# Estimates from a network trained on simulations for known or invented materials (not first-principles results)

amorphous Mg47Sb32La21 oxynitride with 36% N by an ML model of a learned potential => density 4.70 g/cm³
SrSnWO6 (#149), (11-20)-oriented surface, from the bulk band edges by ML-r²SCAN => ionization potential 7.87 eV